Learned estimates of DFT results for possibly hypothetical materials:

When Pt3Sn on Si(110) is calculated with ML-r2SCAN, the specific interface energy γi is -1.28 J/m².
When Ti3Pt5 on CdZnTe2(001) is calculated with ML-r2SCAN, the specific interface energy γi is 1.03 J/m².